Properties predicted by machine learning:

GaSrPO (space group P6_3mc, #186) by ML-r2SCAN → absolute value of the hydrostatic piezoelectric charge coefficient 1.68 pC/N
ZrAg2BaS4 (space group I222, #23) by ML-r2SCAN → absolute value of the hydrostatic piezoelectric charge coefficient 0.00 pC/N
Ga2Zn4Se6S (space group Pm, #6) by ML-r2SCAN → absolute value of the hydrostatic piezoelectric charge coefficient 0.63 pC/N
Ba3GeO5 (space group P-43m, #215) by ML-r2SCAN → absolute value of the hydrostatic piezoelectric charge coefficient 0.44 pC/N